Estimated by a model fitted to DFT

- hexagonal Ru (0001) with a tetragonal MoSi₂ (110) overlayer: ML-r2SCAN+rVV10 work of separation 5.29 J/m²
- Pnma MgB4(100) on Cmc21 Ag5SbS4(110): ML-r2SCAN+rVV10 work of separation 0.83 J/m²